Machine-learning estimates, not calculations

ML-estimated r2SCAN+rVV10 run on P-4m2 HgCdTe2(100) [zincblende (110)] on P2/c MgWO4(010) finished: work of separation = 0.25 J/m²
ML-estimated r2SCAN+rVV10 run on SrAg5 (0001) [P6/mmm]/Zr2N2S (0001) [P6_3/mmc] interface (remark: this method failed a lab check: work of separation) finished: work of separation = 1.17 J/m²
ML-estimated r2SCAN+rVV10 run on Ti (0001) on orthorhombic perovskite-type CaTiO3 (001) (remark: this method failed a lab check: a work of adhesion's change between two substrates) finished: work of separation = 2.83 J/m²
ML-estimated r2SCAN+rVV10 run on Fm-3m PbS(110) on F-43m CdSe(100) finished: work of separation = 0.63 J/m²
ML-estimated r2SCAN+rVV10 run on MoC (11-20) [P-6m2]/FeNi3 (110) [Pm-3m] interface finished: work of separation = 4.13 J/m²
ML-estimated r2SCAN+rVV10 run on MoGe2 (001) [Pnma]/NiAs (10-10) [P6_3/mmc] interface finished: work of separation = 2.53 J/m²
ML-estimated r2SCAN+rVV10 run on PdGa (110) [P2_13]/Si2CN4 (100) [Aea2] interface (remark: this method failed a lab check: work of separation) finished: work of separation = 1.23 J/m²
ML-estimated r2SCAN+rVV10 run on ZrSi2 (010) [Cmcm]/ThN (100) [Fm-3m] interface finished: work of separation = 3.68 J/m²
ML-estimated r2SCAN+rVV10 run on Ca2Si (100) [Pnma]/HfS3 (001) [P2_1/m] interface finished: work of separation = 1.16 J/m²
ML-estimated r2SCAN+rVV10 run on Ti (0001) on matlockite-type BiOCl (001) (remark: this method failed a lab check: a work of adhesion's change between two substrates) finished: work of separation = 2.15 J/m²
ML-estimated r2SCAN+rVV10 run on Ba2ZrS4 (001) [I4/mmm]/AgCoO2 (0001) [P6_3/mmc] interface finished: work of separation = 1.44 J/m²
ML-estimated r2SCAN+rVV10 run on PdSb2 (110) [Pa-3]/Co2AlSi2 (11-20) [P-3m1] interface finished: work of separation = 2.4 J/m²
ML-estimated r2SCAN+rVV10 run on Pd (110) [Fm-3m]/TlInSe2 (100) [I4/mcm] interface (remark: this method failed a lab check: work of separation) finished: work of separation = 1.88 J/m²
ML-estimated r2SCAN+rVV10 run on FePt (001) [P4/mmm]/ZnIn2Te4 (100) [I-4] interface (remark: this method failed a lab check: work of separation) finished: work of separation = 1.55 J/m²
ML-estimated r2SCAN+rVV10 run on NbPd3 (101) [I4/mmm]/HfO2 (101) [P4_2/nmc] interface (remark: this method failed a lab check: work of separation) finished: work of separation = 2.06 J/m²
ML-estimated r2SCAN+rVV10 run on TaGe2 (10-11) [P6_222]/Cs2PtC2 (11-20) [P-3m1] interface (remark: this method failed a lab check: work of separation) finished: work of separation = 0.86 J/m²
ML-estimated r2SCAN+rVV10 run on Zr5Ge3 (0001) [P6_3/mcm]/Al (100) [Fm-3m] interface finished: work of separation = 2.88 J/m²
ML-estimated r2SCAN+rVV10 run on Mo5Si3 (110) [I4/mcm]/AgCuS (001) [Cmcm] interface (remark: this method failed a lab check: work of separation) finished: work of separation = 2.95 J/m²
ML-estimated r2SCAN+rVV10 run on TiNiSn (110) [F-43m]/LaCuOS (001) [P4/nmm] interface finished: work of separation = 2.37 J/m²
ML-estimated r2SCAN+rVV10 run on Sb2Te3 (0001) [R-3m]/GaP (111)B [F-43m] interface finished: work of separation = 0.4 J/m²
ML-estimated r2SCAN+rVV10 run on F-43m HfPdSn(110) on Pnma GeSe(100) finished: work of separation = 1.29 J/m²
ML-estimated r2SCAN+rVV10 run on Cu (110) [Fm-3m]/RbLuO2 (10-14) [R-3m] interface (remark: this method failed a lab check: work of separation) finished: work of separation = 0.82 J/m²
ML-estimated r2SCAN+rVV10 run on LaBi (100) [Fm-3m]/LuRh2 (100) [Fd-3m] interface finished: work of separation = 1.99 J/m²
ML-estimated r2SCAN+rVV10 run on WTe2 (001) [Pmn2_1]/GaN (111)A [F-43m] interface (remark: this method failed a lab check: work of separation) finished: work of separation = 0.77 J/m²
ML-estimated r2SCAN+rVV10 run on ZrMo2 (100) [Fd-3m]/LiBr (100) [Fm-3m] interface (remark: this method failed a lab check: work of separation) finished: work of separation = 0.92 J/m²
ML-estimated r2SCAN+rVV10 run on Fe3Si (111) [Fm-3m]/Ta5B6 (010) [Cmmm] interface finished: work of separation = 4.86 J/m²
ML-estimated r2SCAN+rVV10 run on Fm-3m Al(111) on Pm-3n W(110) finished: work of separation = 4.33 J/m²
ML-estimated r2SCAN+rVV10 run on Nb5Te4 (100) [I4/m]/FeRh (110) [Pm-3m] interface finished: work of separation = 1.01 J/m²
ML-estimated r2SCAN+rVV10 run on ZrGe2 (010) [Cmcm]/LaMg2 (100) [Fd-3m] interface finished: work of separation = 2.69 J/m²
ML-estimated r2SCAN+rVV10 run on ZrIr3 (111) [Pm-3m]/BaCu2O2 (100) [I4_1/amd] interface (remark: this method failed a lab check: work of separation) finished: work of separation = 1.95 J/m²
ML-estimated r2SCAN+rVV10 run on PtP2 (110) [Pa-3]/BiInO3 (100) [Pna2_1] interface finished: work of separation = 1.42 J/m²
ML-estimated r2SCAN+rVV10 run on Cmcm NbB(001) on I4/mmm VNi3(112) finished: work of separation = 4.93 J/m²